# Values estimated by a neural network for real and hypothetical materials

* Y₅TiTe₅ (No. 12): ML-r2SCAN C66 28.3 GPa
* Mg9Ga2Te6Se6 (Cc): ML-r2SCAN vib. free energy (50 K) 29.7 meV/atom